AgAu2Ti2TcO6(13-2) surface (C2/m) / ML-r²SCAN / ionization energy 4.8 eV